formula, symmetry, system, theory, remark, result
Ga4Mo2Y3, "C2/m, No. 12", -, ML-r²SCAN, -, shear modulus 53 GPa
Ge3N4(10-10) (P31c)/ZnSnAs2(110) (I-42d) junction, -, -, ML-r2SCAN+rVV10 with HSE06 band edges, -, valence offset (film less substrate) -1.37 eV
glassy Si0.87La0.13OxNy (N/(N+O) = 0.79), -, -, ML-r2SCAN+rVV10, a learned potential made the glass, density 3.57 g/cm³
CrMoNi6, "Fmmm, No. 69", "neutral Mo vacancy defect, Mo-rich", ML-r²SCAN, -, defect formation energy 1.93 eV
(01-11)-oriented As6HfMoTa4 surface, "P3m1, No. 156", -, ML-r²SCAN, -, surface energy 1.60 J/m²
AsCs2RbSe4, "I-42m, No. 121", -, ML-r2SCAN+rVV10, -, hole mass 2.49 m_e
NaCo2As2, I4/mmm, -, ML-r²SCAN, -, shear modulus 35.9 GPa
AlN(10-10) contacted by Zr2Ga, -, -, ML-r2SCAN with HSE06 band edges, this method failed a lab check, electron barrier 2.44 eV
LaNi2Sb2, "P2_1/m, No. 11", -, ML-r²SCAN, -, shear modulus 40.3 GPa
FeO8P2Sm, "I-4m2, No. 119", -, ML-r²SCAN, without LO-TO splitting, top optical phonon 1111 cm⁻¹
"β-(AlxGa1−x)2O3 (x = 0.375)/β-(AlxIn1−x)2O3 (x = 0.75) heterojunction, strained to β-Ga2O3 (−201)", -, -, an ML model of a dielectric-dependent hybrid + SOC, this method failed a lab check, hole barrier from the first layer into the second -0.06 eV
(001)-oriented Cu47MgSn6 surface, "P1, No. 1", -, an ML model of the study of adsorption in HSE06 (starting from r2SCAN's structures), -, adsorption energy of H by HSE06 0.14 eV
C13H12Br2N2Be, "P-1, No. 2", -, ML-HSE06, -, estimated band gap 3.10 eV
ScPd2Ga2Sn, P-3m1, -, ML-r²SCAN, -, bulk modulus 107 GPa
(0001)-oriented O12Sc6U surface, "R-3, No. 148", -, ML-r²SCAN, -, ionization potential 6.76 eV
glassy Ta0.63Ga0.32Si0.05O2.155, -, -, ML-r²SCAN, a learned potential made the glass, static dielectric constant 13.8
(110)-oriented BaIn8 surface, "I4/mmm, No. 139", -, ML-r²SCAN, -, work function 3.60 eV
CrH3 (chromium trihydride), "Cmce, No. 64", -, ML-r²SCAN, -, bulk modulus 50.1 GPa
CdSe(000-1) contacted by V3Rh, -, -, ML-r²SCAN, -, interface energy 0.87 J/m²
3C-SiC(001) contacted by Ti2In5, -, -, ML-r2SCAN with HSE06 band edges, this method failed a lab check, electron barrier 0.40 eV
"AlxGa1−xSb (x = 0.875)/GaP1−xSbx (x = 0.9375) heterojunction, strained to In0.3125Al0.6875Sb (110)", -, -, ML-HSE06 + SOC, this method failed a lab check, electron barrier from the first layer into the second -0.87 eV
TiN(100)/1L-ZrS2 junction, -, -, ML-r2SCAN+rVV10 with HSE06 band edges, this method failed a lab check, electron barrier 0.28 eV
Be4Na10O17Si4, "C2/c, No. 15", -, ML-DD-r2SCANH with spin-orbit coupling, -, estimated band gap 8.48 eV
melt-quenched amorphous La22Mo71P7, -, -, ML-r²SCAN, a learned potential made the glass, density 8.33 g/cm³